formula, space group, functional, formation energy [eV per atom]
Ca2Ge2As3P, No. 5, ML-DFT (r2SCAN), -0.6
RbIn2NpI6, R3, ML-r²SCAN+rVV10, -1.1
SrCu2F6, C2/m, ML-DFT (r2SCAN), -2.6
BaHg4Te5, No. 119, ML-DFT (r2SCAN), -0.5